Estimates for ideal, clean interfaces

Ti(101̄0)/tetragonal YSi₂(103); ML-r²SCAN+rVV10; ideal work of separation: 3.37 J/m2
Ag(001) on GaN(11−20) (wurtzite structure); ML-r²SCAN+rVV10 (remark: this method failed its lab check); ideal work of separation: 1.24 J/m2
P63/mmc InGaO3(10-10) on I41/amd YPO4(100); ML-r²SCAN+rVV10; ideal work of separation: 1.1 J/m2
P63/mcm Nb5N6(0001) on R-3 ZnGeO3(0001); ML-r²SCAN+rVV10 (remark: this method failed a lab check: work of separation); ideal work of separation: 3.34 J/m2
Mo₅Si₃(110)/NaI(100); ML-r²SCAN+rVV10 (remark: this method failed a lab check: work of separation); ideal work of separation: 0.77 J/m2
WSi₂(101)/HfH₂(112); ML-r²SCAN+rVV10; ideal work of separation: 2.68 J/m2
Na₃As(0001)/YNiSb(110); ML-r²SCAN+rVV10; ideal work of separation: 1 J/m2
SrHg(100)/VRh₃(100); ML-r²SCAN+rVV10; ideal work of separation: 3.03 J/m2
Ag(111)/cubic CuI(111)B; ML-r²SCAN+rVV10 (remark: this method failed a lab check: work of separation); ideal work of separation: 0.57 J/m2
HfB₂(101̄1)/CoGa₃(111); ML-r²SCAN+rVV10; ideal work of separation: 2.73 J/m2
MgV₂O₆(001)/ZnSiN₂(100); ML-r²SCAN+rVV10; ideal work of separation: 1.33 J/m2
P4/mmm MnPt(110) on Pm-3m TiIr3(110); ML-r²SCAN+rVV10; ideal work of separation: 4.61 J/m2
AuSn(101̄1)/SrSe(100); ML-r²SCAN+rVV10 (remark: this method failed a lab check: work of separation); ideal work of separation: 0.74 J/m2
Sb(0001) on PtSi(210) (MnP structure); ML-r²SCAN+rVV10 (remark: this method has passed no lab check, and failed one on pairs that react); ideal work of separation: 0.84 J/m2
Nb₃S₄(101̄0)/Ru(0001); ML-r²SCAN+rVV10; ideal work of separation: 2.42 J/m2
Mo₂GaC(0001)/VB₂(101̄1); ML-r²SCAN+rVV10; ideal work of separation: 4.93 J/m2
LaH₂(110)/Ba₃In₂O₆(001); ML-r²SCAN+rVV10 (remark: this method failed a lab check: work of separation); ideal work of separation: 1.03 J/m2
ilmenite-type CaSnO₃(101̄4)/HgCdTe₂(100) [zincblende (110)]; ML-r²SCAN+rVV10; ideal work of separation: 0.56 J/m2
Pm-3m RuAl(100) on P42/mnm MnF2(100); ML-r²SCAN+rVV10 (remark: this method failed a lab check: work of separation); ideal work of separation: 1.44 J/m2
HfO₂(111) (baddeleyite type) covered by Os(0001); ML-r²SCAN+rVV10 (remark: this method failed a lab check: a work of adhesion's change between two substrates); ideal work of separation: 1.54 J/m2
HfMo₂(100)/CoPt(100); ML-r²SCAN+rVV10; ideal work of separation: 4.95 J/m2
Th(111)/Li₂AgSb(110); ML-r²SCAN+rVV10 (remark: this method failed a lab check: work of separation); ideal work of separation: 1.63 J/m2
Lu(101̄1)/CaWO₄(101); ML-r²SCAN+rVV10 (remark: this method failed a lab check: work of separation); ideal work of separation: 1.47 J/m2
Im-3m Mo(100) on I41/amd Sn(110); ML-r²SCAN+rVV10; ideal work of separation: 3.79 J/m2